All results below come from a machine-learned surrogate that estimates what the named method would give; none is a calculation or measurement. Some random noise has been added.

Property: neutral-pair binding energy; system: one vanadium atom in place of a host Ge atom in the first coordination shell of an interstitial C atom in SiGe; estimated HSE06 value: 3.0 eV.
Our estimated HSE06 estimate of the neutral-state binding energy for the nearest-neighbour pair of substitutional W on the Si site and the B interstitial in Si (Fd-3m) is 4.19 eV.
At the estimated HSE06 level, the interstitial detachment energy (cost of moving the added interstitial far from the cluster, all species neutral) for a single As2V defect in silicon after capturing an extra Cr atom between lattice sites is 2.36 eV.
As for the nearest-neighbour pair of Br at a site normally held by Si and the N_i defect in SiGe, ordered as zinc blende (the real alloy is random) (remark: all defects neutral), the pair binding energy with estimated HSE06 comes out at 1.59 eV.
Q: What is the estimated HSE06 cumulative binding energy for the vacancy-centred GaN2V cluster in silicon (remark: all defects neutral)? A: 6.20 eV.
Density functional theory with estimated HSE06 puts the binding energy (energy released when two neutral defects form a neutral pair) for the Pt_Ge substitutional defect next to Cu on the Ge sublattice in germanium at 0.61 eV.
